Neural-network predictions:

When SrY2Zr6N9 in P-3m1 is calculated with ML-r²SCAN, the bulk modulus is 216 GPa. We ran ML-r²SCAN on the Hf-Fe-Au compound Hf5Fe4Au in P4/mmm and found that its estimated band gap is 0.00 eV. We ran ML-r2SCAN+rVV10 on Ag6In13Se63Te18 glass (remark: a learned potential made the glass) and found that its density is 5.35 g/cm³. We ran ML-r2SCAN+rVV10 with HSE06 band edges on a nitrogen-on-sulfur substitution in BaAu2SnS4 (barium gold tin sulfide) in C2221 (in the growth that favours it most) (remark: further charges may be stable) and found that its formation energy with Fermi level in mid gap is 3.43 eV. We ran ML-HSE06 on Zn4Ga5Al3O16 (zinc gallium aluminum oxide) in Pmma and found that its estimated band gap is 4.42 eV. We ran ML-HSE06 on a magnesium-on-lutetium substitution in TlLuW2O8 (thallium lutetium tungsten oxide) in C2/c (remark: further charges may be stable) and found that its transition level above valence band (0/-1) is 0.50 eV. When PtHf2S5 in Cmcm is calculated with ML-HSE06, the estimated band gap is 0.64 eV. When Ge36Se37Ti27 glass is calculated with ML-r2SCAN+rVV10 (remark: a learned potential made the glass), the formation energy is -0.48 eV/atom. We ran ML-r2SCAN+rVV10 with HSE06 band edges on the trigonal Co2AlSi2(0001)/cubic CdTe(110) interface (remark: this method failed a lab check) and found that its electron barrier is 0.16 eV. We ran ML-r²SCAN on Sr2MgN2 (strontium magnesium nitride) in I4/mmm and found that its bulk modulus is 66 GPa. We ran an ML model of the study of a defect (r2SCAN, against HSE06's band edges) on an iron-on-titanium substitution in barium hexatitanate in P-1 (remark: further charges may be stable) and found that its defect's formation energy in mid-gap, under the growth that favours it is 0.68 eV. We ran ML-r2SCAN+rVV10 on bilayer NaB(OH)4 (remark: this method failed a lab check) and found that its work of separation is 0.563 J/m². When K3RbCdSb2 (potassium rubidium cadmium antimonide) in R-3m is calculated with ML-r2SCAN and r2SCAN+rVV10, the static dielectric constant is 8.4. We ran ML-r²SCAN on a film of CaLu on Al2O3 (remark: a learned potential made the glass; this method failed a lab check) and found that its effective work function is 3.27 eV. When R-3m Bi(0001) on C2/m TaSb2(001), fit 4 is calculated with ML-r2SCAN+rVV10 (remark: this method failed a lab check), the work of separation is 1.39 J/m². When La4CNF2 in P2/m is calculated with ML-r²SCAN, the bulk modulus is 91 GPa.